ML estimates (not first-principles results):

Crystal; Symmetry; System; Functional; Remark; Result
a-K27Ta3Te37Se33; -; -; ML-r²SCAN+rVV10; a learned potential made the glass; Young's modulus 18.8 GPa
MnSnPbF6; P-31c, trigonal; -; ML-hybrid DFT (HSE06); -; estimated band gap 4.14 eV
AgCrVFr2Cl10; P-1, triclinic; -; ML-hybrid DFT (HSE06); -; estimated band gap 1.80 eV
AlSb/AlGaN (50% Al) heterojunction on a (0001) GaN substrate; -; -; ML-HSE06 with spin–orbit coupling; this method failed a lab check; hole barrier from the first layer into the second 2.06 eV
Tm3SiB2Pd9; I422; (100) surface; ML-DFT (r2SCAN); -; work function 4.14 eV
amorphous Y79Mg15Ba6 oxynitride with 20% N; -; -; ML-r²SCAN+rVV10; a learned potential made the glass; density 4.88 g/cm³
Zn12AgCa3; P4/mmm, tetragonal; -; ML-DFT (r2SCAN); -; shear modulus 23.2 GPa
CuAlO2(01-12) [R-3m]/GeSe(001) [Pnma] heterojunction; -; -; ML-r²SCAN+rVV10 with HSE06 band edges; -; valence offset (film less substrate) -0.86 eV
VHg2CsBr8; P-1, triclinic; -; ML-r²SCAN+rVV10; -; bulk modulus 14.6 GPa
InNa2KCl6; R3, rhombohedral; -; ML-r²SCAN+rVV10; -; hole mass 17.7 m_e
bilayer CrRhTe3; -; -; ML-r²SCAN+rVV10; this method failed a lab check; work of separation 0.468 J/m²
FeLiF3; P2_1/m, monoclinic; -; ML-r²SCAN+U; -; mean electron mass 0.68 m_e